Within ML-r²SCAN+U and HSE06, Mg2CuTeO6 [#1] is found to have a wavenumber of the highest-lying longitudinal polar phonon of 772 cm-1. Lu2CuO4 [#138] was studied in ML-PBEsol+U, where its wavenumber of the highest-lying longitudinal polar phonon equals 653 cm-1. TaTl4Te2O3F11 [#63] was studied in ML-r²SCAN+rVV10 and r²SCAN, where its wavenumber of the highest-lying longitudinal polar phonon equals 865 cm-1. Within ML-r²SCAN+rVV10 and r²SCAN, Ti2Co2SnSe [#115] is found to have a wavenumber of the highest-lying longitudinal polar phonon of 346 cm-1. Within ML-r²SCAN+U and HSE06, Mn2TiTeO6 [P1] is found to have a wavenumber of the highest-lying longitudinal polar phonon of 757 cm-1. NiBi2Nb2O9 [#36] was studied in ML-DFT-r2SCAN, where its wavenumber of the highest-lying longitudinal polar phonon equals 859 cm-1. Within ML-r²SCAN and HSE06, Fr3OsO4 [#139] is found to have a wavenumber of the highest-lying longitudinal polar phonon of 793 cm-1. Within ML-r²SCAN+U and HSE06, CrUO4 [#60] is found to have a wavenumber of the highest-lying longitudinal polar phonon of 749 cm-1.